Estimates, from a fitted model

# ML-estimated room-temperature thermal conductivity [W m⁻¹ K⁻¹]; ML-estimated ΔH_f [eV/atom]; ML-estimated volume per atom V₀ [Å³]; ML-estimated Young's modulus [GPa]
Ag₀.₇₁Ge₀.₂₉ | 31.4 0.05 17.3 76
TiDy₂O₅ | 3.77 -3.72 13.7 188
Ni₂Ba₈S₁₃ | 0.77 -1.75 27 55
Si₀.₃₅Pt₀.₆₅ | 101 -0.65 15.4 193
Cu₃NbS₃.₈₉Se₀.₁₁ | 3.72 -0.71 20 63
PbVZr₃Nd₃O₁₄ | 1.30 -3.35 13.6 161
Sr₂As₃ | 1.35 -0.99 28 67
Rb₂S₅Sn₂ | 0.99 -0.91 29 28.7